Estimates, from a fitted model

# ML-estimated formation enthalpy [eV/atom]; ML-estimated thermal conductivity k [W/(m K)]; ML-estimated atomic volume [Å³]
CoMo2Ir -0.15 43 14.0
Sn6Rb2O13 -1.97 4.2 14.3
Nb2Se5 -0.81 2.1 22
MnSi2 -0.28 10 12.2
Tl2TeO4 -1.06 1.1 18.3
SeCl2 (P-3m1, #164) -0.33 1.5 29
Tl2Se3 -0.23 0.54 28
AgRuSe3 -0.29 1.7 20
Sc2NBr3 -2.04 3.5 23
AuF -0.55 2.0 17.4
TmSb3 -0.58 15 27
Nd2BaO4 -3.50 1.7 17.0
NaCSSb -0.18 2.0 23
MoSc -0.07 39 18.9
MgCuSn3Te2Pb -0.28 0.9 28
La2ICN3 -1.38 3.0 21
Ba5As3H -1.12 1.0 33
Tc2As -0.19 12 14.5
ScO2 -3.31 11 10.7
Cl4Pd -0.41 3.3 24
MnSb2 -0.13 9 23
IrMn7 (Im-3m, #229) -0.14 11 13.1
Tl2MgSrF10 -2.83 1.1 13.4
PdRe2O6 -1.41 13 11.1